None of the values below was calculated or measured; each is a machine-learned estimate of what the named method would yield. Some random noise has been added.

Going by ML-estimated HSE06, the binding energy (positive if they attract) (between neutral defects) for Na on Si's site next to interstitial C in diamond cubic Si (Fd-3m) should be about 3.3 eV.
For the (Zr_Si + Cᵢ) complex in diamond cubic Si (Fd3̄m), ML-estimated HSE06 gives the E_b for neutral pair from neutral constituents (isolated defects minus complex) as 2.23 eV.
For a single ZnSn3V defect in diamond-cubic germanium (Fd-3m), the ML-estimated HSE06 total binding energy (fully separated minus clustered, neutral charge states throughout) is 2.6 eV.
When a Cu interstitial defect paired with a Ta interstitial defect in Si is treated with ML-estimated HSE06, the binding energy (positive = bound) for neutral pair from neutral constituents is 0.6 eV.
Within the ML-estimated HSE06 approximation, the pair binding energy (positive = bound) for neutral pair from neutral constituents for the Bi_Si–H_Ge pair in zinc-blende Si0.5Ge0.5 (compositionally ordered alloy) takes the value about 1.9 eV.
The ML-estimated HSE06 result for the incremental interstitial binding energy of interstitial Ru trapped by a single Ga4V defect in diamond-cubic germanium (Fd3̄m) (remark: all defects neutral) is 3.0 eV.
Evaluating the E$_b$ (neutral defects, positive = bound) for Br$_{\mathrm{Ge}}$–Zr$_{\mathrm{i}}$ in zincblende Si$_{0.5}$Ge$_{0.5}$ (an ordered alloy) with ML-estimated HSE06 gives 2.22 eV.
Evaluating the E_bind (neutral pair from neutral constituents, positive = bound) for Nb on Si's site next to interstitial Au in zinc-blende SiGe (F-43m, an ordered alloy) with ML-estimated HSE06 gives 1.1 eV.
If you need the total binding energy (fully separated minus clustered, neutral charge states throughout) for a monovacancy with one Ga and three P substituted in its first shell in diamond cubic Si, ML-estimated HSE06 gives 6.7 eV.
Property: complex binding energy (neutral defects, positive if bound); system: the magnesium–selenium complex (MgGe–SeGe) in zinc-blende Si0.5Ge0.5 (chemically ordered alloy); ML-estimated HSE06 value: 1.8 eV.
